Calculated results with some random noise added

Q: What does approximate hybrid DFT (HSE06) give for a Cd(Ga)-C(N) pair in hexagonal GaN (remark: C_N–Cd_Ga(+4) may not be converged; the host may rearrange around C_N(+3))?
A: The pairing energy for C(N)^{3+} + Cd(Ga)^{+} ⇌ (C(N)–Cd(Ga))^{4+} (energy released on pairing) is 4.77 eV.

Q: What does approximate hybrid DFT (HSE06) give for a Sc(Si)-Ge(Si) pair in 4H-SiC?
A: The pairing energy for Fermi energy at the valence band edge (energy released on pairing) is -0.19 eV.

Q: What does approximate hybrid DFT (HSE06) give for a N(Si)-As(Si) pair in diamond cubic Si?
A: The pairing energy for As(Si)^{+} + N(Si)^{-} ⇌ (As(Si)–N(Si))^{0} (energy released on pairing) is 1.85 eV.

Task: estimate the approximate hybrid DFT (HSE06) result for a Va(Ga)-Zr(Ga) pair in monoclinic Ga2O3 (remark: Zr_Ga–v_Ga can rearrange into a lower defect; v_Ga can rearrange into a lower defect).
Answer: pairing energy for Zr(Ga)^{+} + Va(Ga)^{3-} ⇌ (Zr(Ga)–Va(Ga))^{2-} (energy released on pairing) 1.07 eV

Q: What does approximate hybrid DFT (HSE06) give for H migration by the interstitial mechanism in HfO2 (space group P21/c) (monoclinic, charge -1) (remark: The r2SCAN search in the smaller supercell gave a path whose top lies 0.5 eV above this path's highest saddle in that same cell)?
A: The migration energy for two-dimensional diffusion in the (1 0 0) plane is 1.83 eV.

Q: What does approximate hybrid DFT (HSE06) give for a Ga(As)-Ga(As) pair in ZB GaAs?
A: The pairing energy for Ga(As)^{-} + Ga(As)^{0} ⇌ (Ga(As)–Ga(As))^{-} (energy released on pairing) is 0.73 eV.

Task: estimate the approximate hybrid DFT (HSE06) result for a H(i)-Li(Zn) pair in ZnGaInO4 (space group P2/m) (atomically ordered alloy).
Answer: pairing energy for Li(Zn)^{0} + H(i)^{+} ⇌ (Li(Zn)–H(i))^{+} (energy released on pairing) 0.3 eV

Q: What does approximate hybrid DFT (HSE06) give for a Va(O)-Si(Zr) pair in monoclinic ZrO2?
A: The pairing energy for Si(Zr)^{-} + Va(O)^{0} ⇌ (Si(Zr)–Va(O))^{-} (energy released on pairing) is 1.03 eV.

Q: What does approximate hybrid DFT (HSE06) give for a W(Hf)-Ga(Hf) pair in ZrHfO4 (space group Pc) (atomically ordered alloy) (remark: a level of Ga_Hf–W_Hf may be missing)?
A: The pairing energy for Ga(Hf)^{-} + W(Hf)^{2+} ⇌ (Ga(Hf)–W(Hf))^{+} (energy released on pairing) is 0.68 eV.

Task: estimate the approximate hybrid DFT (HSE06) result for a Va(B)-Si(B) pair in h-BN (space group P63/mmc) (remark: v_B can rearrange into a lower defect).
Answer: pairing energy for Si(B)^{+} + Va(B)^{-} ⇌ (Si(B)–Va(B))^{0} (energy released on pairing) 1.99 eV

Q: What does approximate hybrid DFT (HSE06) give for a Va(O)-Va(Al) pair in alpha-Al2O3 (remark: v_Al–v_O(+3) can rearrange into a lower defect; the host may rearrange around v_Al–v_O(+3); v_Al(+3) can rearrange into a lower defect; the host may rearrange around v_Al(+3); v_Al can rearrange into a lower defect)?
A: The pairing energy for Fermi energy at the valence band edge (energy released on pairing) is 0.69 eV.

Task: estimate the approximate hybrid DFT (HSE06) result for a H(i)-Va(Cd) pair in cubic CdTe.
Answer: (-/+) level relative to the valence band maximum 0.84 eV

Task: estimate the approximate hybrid DFT (HSE06) result for Al on Y's site next to Si on Y's site in cubic Y2O3 (space group Ia-3) (remark: some electrons of Al_Y–Si_Y(-2) may be the host's own).
Answer: (2-/-) level relative to the valence band maximum 5.63 eV

Task: estimate the approximate hybrid DFT (HSE06) result for Ge on Si's site next to interstitial O in α-quartz SiO2 (space group P3221).
Answer: pairing energy for Ge(Si)^{0} + O(i)^{+} ⇌ (Ge(Si)–O(i))^{+} (energy released on pairing) 0.07 eV

Task: estimate the approximate hybrid DFT (HSE06) result for a Zn(Al)-Ca(Al) pair in 2H-AlN.
Answer: (2-/-) level relative to the valence band maximum 1.82 eV

Q: What does approximate hybrid DFT (HSE06) give for Al on Si's site next to a vacancy of N in β-Si3N4 (space group P63/m)?
A: The pairing energy for Fermi energy at the conduction band edge (energy released on pairing) is -1.17 eV.

Q: What does approximate DFT (r2SCAN) give for vacancy-mediated Si diffusion on the Ta sublattice in Ta (space group Im-3m) (bcc)?
A: The three-dimensional migration energy is 1.02 eV.

Task: estimate the approximate hybrid DFT (HSE06) result for a Va(In)-Zr(In) pair in cubic In2O3.
Answer: pairing energy for Zr(In)^{+} + Va(In)^{3-} ⇌ (Zr(In)–Va(In))^{2-} (energy released on pairing) 1.53 eV

Q: What does approximate hybrid DFT (HSE06) give for a Sn(Zn)-Ga(Zn) pair in B4 ZnO?
A: The pairing energy for Ga(Zn)^{+} + Sn(Zn)^{2+} ⇌ (Ga(Zn)–Sn(Zn))^{3+} (energy released on pairing) is -0.84 eV.

Task: estimate the approximate hybrid DFT (HSE06) result for a H(i)-H(i) pair in CuAu-type GaInAs2 (atomically ordered alloy).
Answer: pairing energy for neutral pair from neutral constituents (energy released on pairing) 1.24 eV

Q: What does approximate DFT (r2SCAN) give for vacancy-mediated vanadium diffusion on the Ru sublattice in Ru (space group P63/mmc) (hcp)?
A: The three-dimensional migration energy is 2.35 eV.

Q: What does approximate DFT (r2SCAN) give for Si migration by the vacancy mechanism in La2O3 (space group P-3m1) (hexagonal, on La's site, paired with a vacancy of La, charge -2) (remark: The lowest form's or the saddle's largest moves, in the smaller cell and then in HSE06, add up to over 0.8 Å, so HSE06's value is less sure)?
A: The migration energy for two-dimensional diffusion in the (0 0 1) plane is 2.44 eV.

Task: estimate the approximate hybrid DFT (HSE06) result for Hf on Ge's site next to interstitial H in α-quartz GeO2 (space group P3121) (remark: the host may rearrange around Hf_Ge–H_i(-1); the host may rearrange around H_i(-1)).
Answer: pairing energy for Hf(Ge)^{0} + H(i)^{-} ⇌ (Hf(Ge)–H(i))^{-} (energy released on pairing) 0.85 eV

Task: estimate the approximate DFT (r2SCAN) result for Sb(i) diffusion in SnO (space group P4/nmm) (tetragonal, 1- charge state).
Answer: migration energy for two-dimensional diffusion in the (0 0 1) plane 1.43 eV

Q: What does approximate hybrid DFT (HSE06) give for Ti(Mo) in 2H-MoS2 (space group P63/mmc)?
A: The acceptor ionization energy (-/0) is 0.46 eV.

Q: What does approximate hybrid DFT (HSE06) give for a H(i)-F(i) pair in cubic CaF2?
A: The pairing energy for F(i)^{0} + H(i)^{+} ⇌ (F(i)–H(i))^{+} (energy released on pairing) is 0.04 eV.